These calculated values have been blurred a little, so none is exact

approximate HSE06 gives a nearest-neighbor pair of a F_i interstitial and magnesium on the hafnium site in monoclinic HfO2 (space group P21/c) (remark: Mg_Hf–F_i(-1) can rearrange into a lower defect; Mg_Hf–F_i can rearrange into a lower defect; the host may rearrange around F_i(0); F_i can rearrange into a lower defect) a binding energy, neutral complex from neutral partners of 0.36 eV.